Ca₄SnGe₃Au₄ (P1); ML-r2SCAN; elastic constant C44: 36.9 GPa